Machine-learning estimates for materials that may not exist:

an ML model of a dielectric-dependent hybrid with spin–orbit coupling gives β-(In₀.₁₂₅Ga₀.₈₇₅)₂O₃/β-(Al₀.₇₅Ga₀.₂₅)₂O₃ on a (−201) β-Al₀.₇₅Ga₁.₂₅O₃ substrate (remark: this method failed a lab check) a valence-band offset (β-In₀.₂₅Ga₁.₇₅O₃ minus β-Al₁.₅Ga₀.₅O₃) of 0.6 eV.
an ML model of a dielectric-dependent hybrid with spin–orbit coupling predicts that BaSn₀.₂₅Ti₀.₇₅O₃/SrZr₀.₅Hf₀.₅O₃ on a (001) PbTiO₃ substrate (remark: this method failed a lab check) has a valence-band offset (BaSn₀.₂₅Ti₀.₇₅O₃ minus SrZr₀.₅Hf₀.₅O₃) of 0.5 eV.
an ML model of a dielectric-dependent hybrid with spin–orbit coupling gives K0.5Na0.5NbO3/NaNb0.75Sb0.25O3 on AgTaO3(001) (remark: this method failed a lab check) a valence-band offset (K₀.₅Na₀.₅NbO₃ minus NaNb₀.₇₅Sb₀.₂₅O₃) of 0.3 eV.
an ML model of a dielectric-dependent hybrid with spin–orbit coupling predicts that Ba0.5Ca0.5TiO3/AgNbO3 on SrTiO3(001) (remark: this method failed a lab check) has a valence-band offset (Ba₀.₅Ca₀.₅TiO₃ minus AgNbO₃) of -0.7 eV.
an ML model of a dielectric-dependent hybrid with spin–orbit coupling gives LaSc₀.₇₅Y₀.₂₅O₃/LaScO₃ on a (001) SrHf₀.₅Ti₀.₅O₃ substrate (remark: this method failed a lab check) a valence-band offset (LaSc₀.₇₅Y₀.₂₅O₃ minus LaScO₃) of 0.0 eV.
an ML model of a dielectric-dependent hybrid with spin–orbit coupling predicts that AgNbO3/KTaO3 on RbNbO3(001) (remark: this method failed a lab check) has a valence-band offset (AgNbO₃ minus KTaO₃) of 0.8 eV.
an ML model of a dielectric-dependent hybrid with spin–orbit coupling predicts that β-Al0.75In0.5Ga0.75O3/β-Al1.25In0.25Ga0.5O3 on β-Al0.25In0.25Ga1.5O3(010) (remark: this method failed a lab check) has a valence-band offset (β-Al₀.₇₅In₀.₅Ga₀.₇₅O₃ minus β-Al₁.₂₅In₀.₂₅Ga₀.₅O₃) of 0.2 eV.
an ML model of a dielectric-dependent hybrid with spin–orbit coupling gives SrHfO₃/La₀.₅Bi₀.₅Al₀.₂₅In₀.₇₅O₃ on a (001) SrZrO₃ substrate (remark: this method failed a lab check) a valence-band offset (SrHfO₃ minus La₀.₅Bi₀.₅Al₀.₂₅In₀.₇₅O₃) of -1.1 eV.
an ML model of a dielectric-dependent hybrid with spin–orbit coupling gives KTaO₃/AgNbO₃ on a (001) NaTaO₃ substrate (remark: this method failed a lab check) a valence-band offset (KTaO₃ minus AgNbO₃) of -1.2 eV.
an ML model of a dielectric-dependent hybrid with spin–orbit coupling gives KNbO3/LaInO3 on SrZr0.75Sn0.25O3(001) (remark: this method failed a lab check) a valence-band offset (KNbO₃ minus LaInO₃) of 0.2 eV.
an ML model of a dielectric-dependent hybrid with spin–orbit coupling gives β-(Al₀.₆₂₅Ga₀.₃₇₅)₂O₃/β-Al₀.₂₅In₀.₂₅Ga₁.₅O₃ on a (−201) β-AlGaO₃ substrate (remark: this method failed a lab check) a valence-band offset (β-Al₁.₂₅Ga₀.₇₅O₃ minus β-Al₀.₂₅In₀.₂₅Ga₁.₅O₃) of -0.5 eV.
an ML model of a dielectric-dependent hybrid with spin–orbit coupling predicts that KNbO₃/SrHf₀.₅Ti₀.₅O₃ on a (001) SrZrO₃ substrate (remark: this method failed a lab check) has a valence-band offset (KNbO₃ minus SrHf₀.₅Ti₀.₅O₃) of 0.4 eV.